Output of a DFT surrogate.

Calculations on RuNi4Cu in Pmmm with ML-r2SCAN yield a free-carrier plasma frequency of 4.9 eV. With an ML model of the study of a defect (r²SCAN+rVV10, against HSE06's band edges), we obtain for substitutional Pt on the Zn site in rhombohedral ordered ZnTe0.5Se0.5 in R3m, No. 160 (remark: further charges may be stable) an E_form (mid-gap Fermi level, growth conditions favoring the defect) of 1.9 eV. Calculations on the (001) monoclinic Nb1 Ni2 O5 surface in P2_1, No. 4 with ML-r2SCAN yield a γ_surf of 1.0 J/m^2. With ML-HSE06, we obtain for triclinic C13H22O4 in P-1, No. 2 a high-frequency relative permittivity of 2.4. Calculations on the In(001)/single-layer BiOI contact with ML-r²SCAN+rVV10 with HSE06 band edges (remark: this method failed a lab check) yield a Schottky barrier Φ_n of -0.4 eV. With ML-r2SCAN, we obtain for Sr2CaZn3Si2Ir2 in Imm2 a compression modulus of 66 GPa. Calculations on monoclinic Ga1 Hf5 Ru7 V6 W1 in Pm, No. 6 with ML-r2SCAN yield a compression modulus of 211 GPa. With ML-TASK, we obtain for trigonal B1 Ge1 O5 Sc1 in P3_1, No. 144 a predicted E_gap of 5.5 eV. With ML-HSE06, we obtain for interstitial Cu in NaLiMoO4 in Cc (remark: further charges may be stable) a (0/-1) defect level above the top of the valence band of 5.3 eV. Calculations on the a-Dy0.6Ga0.4O1.5/GaN interface with ML-r²SCAN with hybrid band edges (remark: a learned potential made the glass; this method failed a lab check; 4f levels left out) yield a conduction band lineup (Dy0.6Ga0.4O1.5 measured from GaN) of 1.1 eV. With ML-r²SCAN+rVV10, we obtain for rock-salt TmN(100) with a cubic GaP(110) overlayer (remark: this method failed a lab check) a W_sep of 0.7 J/m^2. Calculations on monoclinic Ca8 S5 in C2/m, No. 12 with ML-r2SCAN yield a compression modulus of 38 GPa. Calculations on In0.1875Ga0.8125Sb/In0.625Al0.375As0.75Sb0.25 on InP(001) with ML-HSE06 + spin-orbit coupling (remark: this method failed a lab check) yield a conduction band lineup (In0.625Al0.375As0.75Sb0.25 measured from In0.1875Ga0.8125Sb) of -0.4 eV. Calculations on amorphous Si88Mg12 oxynitride with 6% N with an ML model of a learned potential yield a density of 2.3 g/cm³. With ML-r²SCAN+U, we obtain for the (40-41) surface of Sr3Zn9N8 in R-3 a γ_surf of 1.0 J/m^2. Calculations on Zr2Ag deposited on InAlAs2(001) with ML-r²SCAN with HSE06 band edges (remark: this method failed a lab check) yield a Schottky barrier Φ_n of 0.4 eV. Calculations on a dilute Y solute in Bi in P63/mmc with ML-r²SCAN+rVV10 yield a dissolution energy from the elemental solute of -1.1 eV. With ML-r²SCAN with HSE06 band edges, we obtain for ZrRuSi on Ga2AsSb(001) (remark: this method failed a lab check) a Schottky barrier Φ_n of 0.1 eV. Calculations on Pt5Ga3 deposited on F-terminated diamond(110) with ML-r²SCAN with HSE06 band edges (remark: this method failed a lab check) yield a Schottky barrier Φ_n of 1.0 eV. Calculations on a S vacancy in orthorhombic Ga1 K1 S2 in Pna2_1, No. 33 with ML-HSE06 (remark: further charges may be stable) yield a (0/-1) defect level above the top of the valence band of 3.3 eV. Calculations on cubic TbHg(100) with a cubic GeTe(100) overlayer with ML-r²SCAN+rVV10 (remark: this method failed a lab check) yield a W_sep of 2.6 J/m^2. With ML-r2SCAN, we obtain for cubic Ca3 Hg1 O4 in P-43m, No. 215 an electronic contribution to the dielectric constant from r2SCAN of 3.8. With ML-r2SCAN, we obtain for tetragonal Ba8 Cu3 P3 Si1 Zn1 in P4mm, No. 99 a compression modulus of 30 GPa. Calculations on silicon lutetium oxynitride glass (Si0.87Lu0.13O0.774N0.774) with ML-r²SCAN+rVV10 (remark: a learned potential made the glass) yield a formation energy E_f of -2.0 eV/atom.